Estimates for ideal, clean interfaces

## film of Te(10-10) on LaYO3(001)
ML-r2SCAN+rVV10 results
work of separation: 0.71 J/m²

## film of Hf5Si3(10-10) on ZnO(11-20)
ML-r2SCAN+rVV10 results
remark: this method failed a lab check: work of separation
work of separation: 2.98 J/m²

## film of GdNbO4(110) on ScAlN2(100) [wurtzite (11-20)]
ML-r2SCAN+rVV10 results
work of separation: 1.63 J/m²

## film of WP2(010) on Pm(0001)
ML-r2SCAN+rVV10 results
work of separation: 3.09 J/m²

## film of Au(111) on Ag2O(100)
ML-r2SCAN+rVV10 results
remark: this method failed a lab check: work of separation
work of separation: 1.66 J/m²

## film of Cr2AlC(10-10) on ScSi(111)
ML-r2SCAN+rVV10 results
work of separation: 2.08 J/m²

## film of NbC(100) on Zr2Se(010)
ML-r2SCAN+rVV10 results
work of separation: 2.38 J/m²

## film of Cu(111) on HfSiS(001)
ML-r2SCAN+rVV10 results
work of separation: 1.09 J/m²

## film of NdPt2(110) on ZrRh3(100)
ML-r2SCAN+rVV10 results
work of separation: 3.81 J/m²

## film of bcc W(110) on CuCrO2(1-102)
ML-r2SCAN+rVV10 results
remark: this method failed a lab check: work of separation
work of separation: 2.3 J/m²

## film of LaGaO3(100) on AlSb(110)
ML-r2SCAN+rVV10 results
work of separation: 1.18 J/m²

## film of TiH2(112) on Ti3SiC2(10-12)
ML-r2SCAN+rVV10 results
work of separation: 3.23 J/m²

## film of VRh3(100) on NiAs(10-10)
ML-r2SCAN+rVV10 results
work of separation: 3.33 J/m²

## film of bcc W(111) on Ir(110)
ML-r2SCAN+rVV10 results
work of separation: 6.93 J/m²

## film of GeSe(100) on AlF3(01-12)
ML-r2SCAN+rVV10 results
work of separation: 0.2 J/m²

## film of ZrRh3(110) on Bi2O2Se(103)
ML-r2SCAN+rVV10 results
remark: this method failed a lab check: work of separation
work of separation: 2.15 J/m²

## I4/mmm TiAl3(101) on P63/mmc V2AlC(0001)
ML-r2SCAN+rVV10 results
work of separation: 4.2 J/m²

## film of MgB2(10-11) on Ir2P(110)
ML-r2SCAN+rVV10 results
work of separation: 3.23 J/m²

## P63/mmc TiSe(10-10) on P-3m1 ZrSe2(0001)
ML-r2SCAN+rVV10 results
remark: this method failed a lab check: work of separation
work of separation: 0.3 J/m²

## film of NbRh3(111) on ScB12(111)
ML-r2SCAN+rVV10 results
work of separation: 5.74 J/m²

## film of Ag(111) on CaCO3(0001)
ML-r2SCAN+rVV10 results
remark: this method failed a lab check: work of separation
work of separation: 0.47 J/m²

## film of CaTe(100) on monoclinic BiVO4(010)
ML-r2SCAN+rVV10 results
work of separation: 0.64 J/m²

## Ca(111) on BaF2(110) (fluorite structure)
ML-r2SCAN+rVV10 results
remark: this method failed a lab check: a work of adhesion's change between two substrates
work of separation: 0.62 J/m²

## film of ScPd3(100) on Sr2NBr(10-11)
ML-r2SCAN+rVV10 results
remark: this method failed a lab check: work of separation
work of separation: 0.9 J/m²

## film of Ni2Si(001) on Ca2Si(011)
ML-r2SCAN+rVV10 results
remark: this method failed a lab check: work of separation
work of separation: 2.69 J/m²

## film of Cu2S(101) on perovskite CaSnO3(010)
ML-r2SCAN+rVV10 results
work of separation: 0.79 J/m²

## Pm-3m MgAu(110) on P6/mmm La10Si8O3(10-10)
ML-r2SCAN+rVV10 results
work of separation: 1.7 J/m²

## film of Rh(110) on tetragonal YSi2(101)
ML-r2SCAN+rVV10 results
work of separation: 5.36 J/m²

## film of AlSb(100) on CaS(100)
ML-r2SCAN+rVV10 results
work of separation: 0.54 J/m²

## P42/mnm IrO2(100) on I41/amd Mo2N(001)
ML-r2SCAN+rVV10 results
work of separation: 4.06 J/m²

## film of Hf(10-11) on Ti2GaN(0001)
ML-r2SCAN+rVV10 results
work of separation: 4.15 J/m²

## film of InP(110) on Sr3GeO(100)
ML-r2SCAN+rVV10 results
work of separation: 1.22 J/m²